Neural-network predictions for possibly hypothetical materials

ML-r2SCAN+rVV10 with HSE06 band edges predicts that Pm-3m ErMg(110) on P63/mmc K3Sb(0001), fit 2 (remark: this method failed a lab check; 4f levels left out) has an electron barrier of -0.10 eV.
ML-DFT-r2SCAN predicts that V_Ba^0 in BaPtSi [Pnma] (Ba-rich) has a defect formation energy of 2.51 eV.
ML-HSE06 + spin-orbit coupling gives the ZnxMg1−xS (x = 0.1875)/Al0.125Ga0.875As0.8125Sb0.1875 heterojunction grown on GaAs(110) (remark: this method failed a lab check) an electron barrier from the first layer into the second of -0.21 eV.
ML-r2SCAN+rVV10 with HSE06 band edges predicts that FeAs2(101) [Pnnm]/CuGaS2(110) [I-42d] has a valence offset (film less substrate) of 0.39 eV.
ML-r2SCAN+rVV10 with HSE06 band edges predicts that C2/m Ga2O3(100) on F-43m AlP(110) has a valence offset (film less substrate) of -2.55 eV.
ML-DFT-r2SCAN gives a dilute Al solute in Hf [P63/mmc] a heat of solution from its element of -0.63 eV.
ML-DFT-r2SCAN predicts that the (101) facet of GdPd2Ge2 [I4/mmm] has a work function of 3.35 eV.
ML-HSE06 on a learned potential's paths predicts that O migration by the vacancy mechanism in SnSiO4 [P21] (charge: -2, path: the easiest) has a migration barrier of 0.93 eV.
ML-DFT-r2SCAN predicts that the (01-2) surface of Zr3TiO8 [P-1] has a surface energy of 1.18 J/m2.
ML-r2SCAN+rVV10 gives BaSiN2(010) [Cmce] grown on Y2BiO2(001) [I4/mmm] (remark: this method failed a lab check) a work of separation of 0.65 J/m².
ML-DFT-r2SCAN gives NaLiGdI3O11 [P-1] a static permittivity of 10.4.
ML-r2SCAN+rVV10 predicts that amorphous In48Sb13Si6Se33 (remark: a learned potential made the glass) has a formation energy of -0.31 eV/atom.
ML-r2SCAN+rVV10 with HSE06 band edges predicts that the Al(100) [Fm-3m]/ZrSiO4(110) [I41/amd] interface (remark: this method failed a lab check) has an electron barrier of 1.24 eV.
ML-r2SCAN+U predicts that GaRhF6 [R-3] has a bulk modulus of 53 GPa.
ML-r2SCAN+rVV10 predicts that Li2HgSnSe2S2 [P1] has a bulk modulus of 34.1 GPa.
ML-DFT-r2SCAN gives the (100) facet of AlSbIr4Pd4 [I4/m] a surface energy of 1.71 J/m2.
ML-r2SCAN+D3 gives Ge0.45S0.36Si0.19 glass (remark: a learned potential made the glass) a formation energy of -0.17 eV/atom.
ML-r2SCAN with HSE06's shift gives amorphous Ge19As20Se45Te16 (remark: a learned potential made the glass; this method failed a lab check) a predicted Tauc gap of 1.23 eV.
ML-HSE06 + spin-orbit coupling predicts that the AlxGa1−xAs (x = 0.4375)/MgS heterojunction grown on InP(001) (remark: this method failed a lab check) has a hole barrier from the first layer into the second of 2.30 eV.
ML-DFT-r2SCAN predicts that Al and V on each other's sites in VAl [Cmcm] (charge: 0) has an energy to exchange two nearby atoms of 1.34 eV.
ML-r2SCAN+rVV10 predicts that V_Ag^0 in Tl6Ag3MgTa2Te12 [Fddd] (Ag-rich) has a defect formation energy of 0.67 eV.
ML-DFT-r2SCAN predicts that BeMn on amorphous HfO2 (remark: a learned potential made the glass; this method failed a lab check) has an effective work function of 3.69 eV.
ML-r2SCAN+rVV10 predicts that PtGeS4 [Cm] has a predicted band gap of 1.27 eV.
ML-r2SCAN+rVV10 predicts that the (110) surface of Ag3Au [Pm-3m] has a work function of 4.49 eV.